# Output of a DFT surrogate for possibly hypothetical materials

film of Pt(111) on LiYF4(101) (scheelite type) by ML-r2SCAN+rVV10 with HSE06 band edges → E_c − E_F at the interface 5.4 eV
film of Co(0001) on CdF2(110) (fluorite type) by ML-r2SCAN+rVV10 with HSE06 band edges → E_c − E_F at the interface 0.6 eV
film of W(110) on InTaO4(−111) (wolframite type) by ML-r2SCAN+rVV10 with HSE06 band edges → E_c − E_F at the interface 1.6 eV
film of Cu(111) on LaInO3(001) (orthorhombic perovskite type) by ML-r2SCAN+rVV10 with HSE06 band edges → E_c − E_F at the interface 1.6 eV
film of Ta(110) on Y2O3(110) (bixbyite type) by ML-r2SCAN+rVV10 with HSE06 band edges → E_c − E_F at the interface 1.5 eV
film of Al3Sc(111) on Li2SiO3(100) (lithium metasilicate type) by ML-r2SCAN+rVV10 with HSE06 band edges → E_c − E_F at the interface 2.7 eV
film of Cu(001) on Li2CO3(001) (zabuyelite type) by ML-r2SCAN+rVV10 with HSE06 band edges → E_c − E_F at the interface 3.7 eV
film of Sn(100) on KCl(110) (rock salt type) by ML-r2SCAN+rVV10 with HSE06 band edges → E_c − E_F at the interface 2.9 eV
film of Tl(0001) on LiF(001) (rock salt type) by ML-r2SCAN+rVV10 with HSE06 band edges → E_c − E_F at the interface 5.7 eV
film of Tl(0001) on KBr(110) (rock salt type) by ML-r2SCAN+rVV10 with HSE06 band edges → E_c − E_F at the interface 2.1 eV
Bi(0001) on PbF2(111) (fluorite structure) by ML-r2SCAN+rVV10 with HSE06 band edges → E_c − E_F at the interface 2.3 eV
Re(0001) on YVO4(110) (zircon structure) by ML-r2SCAN+rVV10 with HSE06 band edges → E_c − E_F at the interface 0.4 eV
film of Cd(0001) on LaGaO3(120) (orthorhombic perovskite type) by ML-r2SCAN+rVV10 with HSE06 band edges → E_c − E_F at the interface 2.0 eV
film of Ag(001) on LaPO4(010) (monazite type) by ML-r2SCAN+rVV10 with HSE06 band edges → E_c − E_F at the interface 3.4 eV
film of Co(0001) on BAs(110) (zinc blende type) by ML-r2SCAN+rVV10 with HSE06 band edges → E_c − E_F at the interface 1.4 eV
film of Co(0001) on ThO2(110) (fluorite type) by ML-r2SCAN+rVV10 with HSE06 band edges → E_c − E_F at the interface 3.0 eV
film of Al3Sc(111) on LaOBr(001) (matlockite type) by ML-r2SCAN+rVV10 with HSE06 band edges → E_c − E_F at the interface 1.5 eV
film of La(111) on K-terminated KMgF3(001) (cubic perovskite type) by ML-r2SCAN+rVV10 with HSE06 band edges → E_c − E_F at the interface 2.5 eV
Ga(010) on Al2O3(11−20) (corundum structure) by ML-r2SCAN+rVV10 with HSE06 band edges → E_c − E_F at the interface 3.1 eV
film of TiN(001) on Ta2O5(110) (B-type pentoxide type) by ML-r2SCAN+rVV10 with HSE06 band edges → E_c − E_F at the interface 1.0 eV
film of Ta(110) on LiGaO2(100) (β-NaFeO2 type) by ML-r2SCAN+rVV10 with HSE06 band edges → E_c − E_F at the interface 0.9 eV
film of Sb(0001) on TiO2(110) (rutile structure) by ML-r2SCAN+rVV10 with HSE06 band edges → E_c − E_F at the interface 0.6 eV
Pt(001) on Li2SiO3(100) (lithium metasilicate structure) by ML-r2SCAN+rVV10 with HSE06 band edges → E_c − E_F at the interface 4.0 eV
film of RuAl(110) on LiGaO2(010) (β-NaFeO2 type) by ML-r2SCAN+rVV10 with HSE06 band edges → E_c − E_F at the interface 1.4 eV
film of CuZn(110) on GeO2(110) (rutile structure) by ML-r2SCAN+rVV10 with HSE06 band edges → E_c − E_F at the interface 0.6 eV
film of Ag(111) on YF3(010) (β-YF3 type) by ML-r2SCAN+rVV10 with HSE06 band edges → E_c − E_F at the interface 3.8 eV
film of W(110) on LiGaO2(100) (β-NaFeO2 type) by ML-r2SCAN+rVV10 with HSE06 band edges → E_c − E_F at the interface 1.2 eV
film of Tl(0001) on GeO2(101) (rutile structure) by ML-r2SCAN+rVV10 with HSE06 band edges → E_c − E_F at the interface 0.5 eV
film of NiAl(110) on GeO2(101) (rutile structure) by ML-r2SCAN+rVV10 with HSE06 band edges → E_c − E_F at the interface 0.5 eV
film of Ni(111) on YAlO3(001) (orthorhombic perovskite type) by ML-r2SCAN+rVV10 with HSE06 band edges → E_c − E_F at the interface 3.5 eV
film of Ti(0001) on Ti-terminated PbTiO3(100) (tetragonal perovskite type) by ML-r2SCAN+rVV10 with HSE06 band edges → E_c − E_F at the interface 0.2 eV
Ag(111) on GaN(10−10) (wurtzite structure) by ML-r2SCAN+rVV10 with HSE06 band edges → E_c − E_F at the interface 1.4 eV